Surrogate-model predictions

Formula, Symmetry, System, Theory, Binding energy for W_Al²⁺ + Coᵢ²⁺ ⇌ (W_Al–Coᵢ)⁴⁺ (positive = bound) [eV]
wurtzite AlN, P63mc, W on Al's site next to interstitial Co, ML-HSE06, -1.5